Surrogate-model predictions

Crystal; Space group; System; Theory; Result
molybdenite (MoS₂); P6₃/mmc; B–H complex (B_Mo–Hᵢ); estimated HSE06; binding energy (positive if they attract) (B_Mo(-2) + H_i(+1) → B_Mo–H_i(-1)) 1.94 eV
anatase (TiO₂); -; N–Sb complex (N_O–Sb_Ti); ML-estimated HSE06; binding energy (positive if they attract) (N_O(+7) + Sb_Ti(+1) → N_O–Sb_Ti(+8)) -0.92 eV